Machine-learning estimates, not calculations

compound, method, work of separation per unit area [J m⁻²]
hafnium diboride (0001)/titanium aluminide (001) junction, ML-predicted r2SCAN+rVV10, 7.26
potassium peroxide (010)/KDyS2(0001) junction, ML-predicted r2SCAN+rVV10, 0.63